A neutral missing C atom (VC) in Fe3C (No. 62) (C-rich) was studied in ML-r2SCAN meta-GGA, where its formation enthalpy equals 0.15 eV. amorphous Mg73Ba27 oxide was studied in ML-r2SCAN+rVV10 (remark: a learned potential made the glass), where its per-atom formation energy equals -2.84 eV per atom. The (105) surface of SmIrSi3 (I4mm) was studied in ML-r2SCAN meta-GGA, where its electron work function equals 4.11 eV. The (Al_Mg + Mg_Al) defect complex in AlRh5Mg2B2 (No. 127) (charge: 0) was studied in ML-r2SCAN meta-GGA, where its formation energy of a pair of neighbouring anti-site defects equals 1.34 eV. Within ML-r2SCAN meta-GGA, amorphous Fe54Co14N32 (remark: a learned potential made the glass) is found to have a per-atom formation energy of 0.05 eV per atom. Within ML-r2SCAN with HSE06 band edges, a Zr substitutional on Y (ZrY) in ScY3O6 (No. 148) (in the growth limit that most favours this defect) (remark: further charges may be stable) is found to have a defect formation enthalpy with the Fermi energy at midgap of -1.33 eV. LaGaO3/YAl0.25In0.75O3 on LSAT(001) was studied in an ML model of a dielectric-dependent hybrid + SOC (remark: this method failed a lab check), where its conduction-band edge of the second layer above that of the first layer equals -0.25 eV. Within ML-r2SCAN meta-GGA, a TaNi2Ga/AlGaN2(10-10) Schottky contact is found to have a specific interfacial energy of 1.53 J/m2. a (331)-oriented InPd2Sc surface (No. 225) was studied in ML-r2SCAN meta-GGA, where its electron work function equals 3.97 eV. an InGaAs (In content 81.25%)/In0.125Al0.875As0.5625Sb0.4375 heterostructure (substrate: GaSb(001)) was studied in ML-HSE06 + SOC (remark: this method failed a lab check), where its conduction-band edge of the second layer above that of the first layer equals 1.11 eV. Au2Ru5Fe2 (No. 12) was studied in ML-r2SCAN meta-GGA, where its compression modulus equals 219 GPa. Within ML-HSE06 + SOC, a gallium arsenide/HgMgS (Hg content 12.5%) heterostructure (substrate: ZnS0.875Te0.125(001)) (remark: this method failed a lab check) is found to have a conduction-band edge of the second layer above that of the first layer of -0.15 eV. Within ML-HSE06 hybrid DFT, AuNa5Se12 (No. 4) is found to have an optical permittivity ε_opt of 6.40. Within ML-r2SCAN meta-GGA, CuCa6Sb2 (No. 189) is found to have a ħω_p of 1.56 eV. Co_i migration in CoSnP (No. 131) (path: the easiest) was studied in ML-r2SCAN on a learned potential's paths, where its E_m equals 1.14 eV. ZnSbON (No. 186) was studied in ML-r2SCAN meta-GGA, where its compression modulus equals 75 GPa. Cs2U3O14Te2 (No. 2) was studied in ML-r2SCAN meta-GGA, where its average electron effective mass equals 45 m_e. Within ML-r2SCAN+rVV10, amorphous Si26Te42Se32 (remark: a learned potential made the glass) is found to have an elastic modulus of 13.6 GPa. Within ML-r2SCAN meta-GGA, C18H17ClO2S (No. 2) is found to have an average electron effective mass of 7.9 m_e. LaAlGe3O9 (P63/m) was studied in ML-r2SCAN meta-GGA, where its optical permittivity ε_opt equals 3.20. Within ML-r2SCAN+rVV10, the P4/mmm potassium tetrachloropalladate(II) (001)/P42/mnm titanium dioxide (100) interface (remark: this method failed a lab check) is found to have a work of interfacial separation of 0.20 J/m2. Within ML-r2SCAN with HSE06 band edges, a B substitutional on Si (BSi) in CdSiAsP (No. 9) (remark: further charges may be stable) is found to have a (0/−) CTL above the VBM of 0.02 eV. the Fm-3m titanium nitride (100)/P42/nmc hafnium oxide (101) interface, fit 2 was studied in ML-r2SCAN+rVV10 (remark: this method failed a lab check), where its work of interfacial separation equals 1.47 J/m2. a Fm-3m tantalum carbide (100)/P-4m2 AlInP2(112) [zincblende (110)] Schottky contact was studied in ML-r2SCAN+rVV10 with HSE06 band edges (remark: this method failed a lab check), where its Schottky barrier Φ_n equals 1.14 eV. Within ML-r2SCAN+rVV10, amorphous 73.4SiO2·16.5Al2O3·10.1B2O3 (remark: a learned potential made the glass) is found to have a per-atom formation energy of -2.93 eV per atom. Tb2Bi3Sb3As2P5 (C2) was studied in ML-r2SCAN meta-GGA, where its electrical resistivity at 300 K equals 72 μΩ·cm. Within ML-r2SCAN+rVV10, amorphous Si42Ta38La20 oxide (remark: a learned potential made the glass) is found to have an elastic modulus of 73 GPa. a (130)-oriented Pt3Se2 surface (No. 12) was studied in ML-r2SCAN+rVV10, where its electron work function equals 5.26 eV. Within ML-r2SCAN+rVV10 with HSE06 band edges, I4/m digallium pentatelluride (121)/Pnma SrCaSn(100) is found to have a valence-band edge of the film above that of the substrate of -0.98 eV. Within ML-HSEsol, GeS (No. 225) is found to have an estimated E_gap of 0.10 eV. Within ML-r2SCAN with HSE06 band edges, a LaZn4/silicon(110) Schottky contact (remark: this method failed a lab check) is found to have a Schottky barrier Φ_n of 0.47 eV. Within ML-r2SCAN meta-GGA, a (010)-oriented Mg2Sb2O7 surface (No. 12) is found to have an ionization potential (IP) of 7.36 eV.